Estimates, from a fitted model

Columns: ML-estimated rigidity [gigapascals]; ML-estimated volume per atom [Å³]; ML-estimated highest zone-centre phonon frequency [cm⁻¹]; ML-estimated H_V [GPa]; ML-estimated elastic modulus [GPa]
CsZnF3 (cesium zinc fluoride), 23.0, 17.15, 415, 1.9, 58
Ba0.92Ni4Sb2.7Sn9.3, 39.9, 22.6, 212, 4.4, 105
In0.2Si0.8 (indium silicide) [I4/mmm], 35.2, 19.80, 444, 4.7, 90
NiO0.25S0.75, 51, 13.22, 475, 2.4, 131
AlPMo, 105, 14.37, 456, 7.2, 260
Ba6Tm2Ti4S17 (barium thulium titanium sulfide), 30.4, 24.2, 432, 2.8, 75
CaMg(TiO3)2, 103, 10.60, 794, 9, 257
Fe0.87Co0.13Pt, 84, 13.73, 246, 3.1, 220
SiN, 78, 12.03, 997, 15, 189
RbYO2 (rubidium yttrium oxide), 53, 16.95, 472, 4.3, 135
Tl0.3Sn0.7 intermetallic, 11.3, 27.9, 114, 0.74, 33.1
Zn10GeN8, 71, 11.63, 681, 8, 181
PdBr0.4I1.6, 7.2, 32.5, 225, 0.9, 18.9
ZrMoCu intermetallic, 64, 16.59, 266, 6.3, 177
Zr5C4 (zirconium carbide), 125, 14.23, 636, 15, 301
MgP2 (magnesium phosphide), 24.9, 22.4, 480, 5.0, 68
Al0.8Co6.32Cr0.176W0.704 intermetallic, 97, 11.54, 319, 4.4, 257
Mg3In2N4 (magnesium indium nitride) [P2_12_12_1], 69, 13.32, 661, 9, 174
Bi6Zr2Dy6Sr3O25, 52, 14.95, 714, 5.7, 131
Mn2.43Fe0.47Ca0.1104Sr0.0096Al1.98Si3O12, 97, 9.84, 1010, 14, 235
PdBr4 (palladium bromide), 7.2, 28.5, 280, 0.9, 18.8
MgV2Fe10 intermetallic, 72, 12.44, 344, 6.0, 188
Cr2O8SbTa, 115, 10.74, 860, 14, 287
La0.96Nd0.04C0.967 (lanthanum neodymium carbide), 34.0, 21.4, 799, 5.5, 87